# Output of a DFT surrogate for real and hypothetical materials

compound & space group & method & result \\
\hline
SbAs$_7$S$_6$ & Pm, No. 6 & ML-r²SCAN and r²SCAN+rVV10 & electronic contribution to the dielectric constant 7.17 \\
loellingite FeAs$_2$ & - & ML-r²SCAN & electronic contribution to the dielectric constant from r2SCAN 21.6 \\